Values estimated by a neural network for possibly hypothetical materials

Compound, Symmetry, Case, Theory, Remark, Result
In0.875Ga0.125N/In0.125Al0.3125Ga0.5625N interface grown on GaN(0001), -, -, ML-HSE06+SOC, this method failed a lab check, CBO (In0.125Al0.3125Ga0.5625N − In0.875Ga0.125N) 1.32 eV
Nd4OC3, P-43m, (110) surface, ML-r2SCAN, -, surface energy 0.91 J m⁻²
amorphous In49Mg27Sn24 oxide, -, -, ML-r2SCAN, a learned potential made the glass, ε_s 14.6
Bi2Se6O21, P-1, "O vacancy, in the growth that favours it most", ML-r2SCAN+rVV10 with HSE06 band edges, further charges may be stable, energy of defect formation with the Fermi level at the gap centre 0.52 eV
"Si(100) covered by PdCoO2, with interfacial Ge", -, -, ML-r2SCAN with HSE06 band edges, this method failed a lab check, Schottky barrier height for electrons 0.35 eV
orthorhombic Co4IrLi, Immm, -, ML-PBEsol, -, estimated VBM–CBM gap 0.00 eV
trigonal S6Sn2Th, P-31m, -, ML-r2SCAN, -, ε_∞ (r2SCAN) 6.74
Heusler Co2GeTi, -, -, ML-r2SCAN, -, bulk modulus 201 GPa
trigonal BaCu2MgZn2, P-3m1, (0001) surface plane, ML-r2SCAN, -, surface energy 0.78 J m⁻²
monoclinic Cl2Ge2Mg4O7, Pc, -, ML-r2SCAN+U, -, estimated VBM–CBM gap 4.33 eV
tetragonal GePPt5, P4/mmm, -, ML-r2SCAN, -, mean linear CTE at 300 K 11.8 ×10⁻⁶ K⁻¹
amorphous Zr0.88Al0.08La0.04O1.94, -, -, ML-r2SCAN, a learned potential made the glass, ε_s 23.1
tetragonal PbS2Sr, P4/mmm, -, ML-r2SCAN+rVV10, -, effective mass of electrons 0.183 m_e
cubic AlGa3P4, P-43m, "gallium-site vacancy, optimal growth conditions for forming the defect", ML-r2SCAN+rVV10 with HSE06 band edges, further charges may be stable, energy of defect formation with the Fermi level at the gap centre 3.29 eV
rhombohedral GeInNaSe4, R-3m, -, ML-r2SCAN and r2SCAN+rVV10, -, ε_s 11.0
C2/m In2Si2O7(010) on I-42d CuGaSe2(101), -, -, ML-r2SCAN+rVV10 with HSE06 band edges, -, VBO (In2Si2O7 − CuGaSe2) -2.80 eV